ML estimates for possibly hypothetical materials (not calculations).

When Ga2WSe2S4 (P-1) is calculated with ML-r2SCAN+rVV10 and r2SCAN, the Frohlich constant for electrons is 0.59.
When LiBaMgSiN₃ (C2/m) is calculated with ML-r2SCAN+rVV10 and r2SCAN, the Frohlich constant for electrons is 2.44.
We ran ML-DFT-r2SCAN on HoGa₃(BO₃)₄ (R32) and found that its Frohlich constant for electrons is 2.76.
We ran ML-r2SCAN+rVV10 and r2SCAN on BiScS₃ (Fddd) and found that its Frohlich constant for electrons is 1.30.
When YSbCl₈ (P2₁/m) is calculated with ML-DFT-r2SCAN, the Frohlich constant for electrons is 3.73.
When AgSr₄Si₄N₈F (P4nc) is calculated with ML-DFT-r2SCAN, the Frohlich constant for electrons is 1.91.
When In₃GaSb₄W₄O₂₄ (Pc) is calculated with ML-DFT-r2SCAN, the Frohlich constant for electrons is 4.4.
We ran ML-r2SCAN+rVV10 and r2SCAN on Li₂MnTe₂ (P-3m1) and found that its Frohlich constant for electrons is 1.71.
We ran ML-DFT-r2SCAN on GeB₄O₇ (Pmn2₁) and found that its Frohlich constant for electrons is 2.43.
When CaSi2O5 (P-1) is calculated with ML-DFT-r2SCAN, the Frohlich constant for electrons is 2.09.
When BaLuHO2 (P1) is calculated with ML-DFT-r2SCAN, the Frohlich constant for electrons is 3.62.
When Tb2Hf2O7 (Fd-3m) is calculated with ML-DFT-r2SCAN, the Frohlich constant for electrons is 2.46.
We ran ML-DFT-r2SCAN on Ca₂₁Mg₇Zr₃Ge₇N₃₂ (P2₁) and found that its Frohlich constant for electrons is 1.42.
We ran ML-r2SCAN+rVV10 and r2SCAN on K2Cu2NpTe4 (C2/m) and found that its Frohlich constant for electrons is 2.01.
When GaMoO₄F (C2/m) is calculated with ML-DFT-r2SCAN, the Frohlich constant for electrons is 5.5.
We ran ML-DFT-r2SCAN on CaBe3O4 (I-42m) and found that its Frohlich constant for electrons is 2.02.
When potassium yttrium double sulfate (KY(SO₄)₂) (P-1) is calculated with ML-DFT-r2SCAN, the Frohlich constant for electrons is 9.6.
When AgZn₃InTe₅ (P1) is calculated with ML-DFT-r2SCAN, the Frohlich constant for electrons is 0.214.
When Be₂GeON₂ (P6₃mc) is calculated with ML-DFT-r2SCAN, the Frohlich constant for electrons is 0.88.
When fluorite plutonia is calculated with ML-DFT-r2SCAN, the Frohlich constant for electrons is 3.05.
We ran ML-r2SCAN+rVV10 and r2SCAN on RbTaSe₃ (C2/m) and found that its Frohlich constant for electrons is 2.12.
When CaB2O4 (Pbcn) is calculated with ML-DFT-r2SCAN, the Frohlich constant for electrons is 2.58.
When KSnH (P2₁/m) is calculated with ML-r2SCAN+rVV10 and r2SCAN, the Frohlich constant for electrons is 0.49.
We ran ML-DFT-r2SCAN on strontium pyroniobate (Sr₂Nb₂O₇) (C2/m) and found that its Frohlich constant for electrons is 4.9.